Estimates, from a fitted model

For each compound: ML-estimated lattice parameter [Å]; ML-estimated modulus of compression [GPa]
Hg2AsI (R-3m) = 7.07, 28.2
Au3Be3Sr3NaO9F4 (R3m) = 6.142, 86
GdCd3Fe4O12 (Im-3) = 7.90, 184
Lu0.2Sc0.8 (P63/mmc) = 3.935, 54
V0.83B2Ge0.17 (P6/mmm) = 3.213, 237
Mn0.88Ni1.41Fe0.6Sb (Fm-3m) = 6.60, 112
SiS3O8 (Ia-3) = 9.84, 15.5
GaGeP2 (I-42d) = 6.155, 68
Na0.5K0.5Ag2PS4 (I-42m) = 6.77, 45.5
Pb(IF6)2 (P-4m2) = 7.65, 19.9
Pt2RbP2 (I4/mmm) = 4.522, 46.7
Nb0.56Mo0.44B2 (P6/mmm) = 3.064, 290
Pd0.88Ir0.12 (Fm-3m) = 5.732, 205
Au6Mn2Gd5 (R-3m) = 8.82, 85
Pb3CoHf5 (P6_3/mcm) = 9.16, 116
Hg3S4PBr (P63mc) = 7.47, 30.9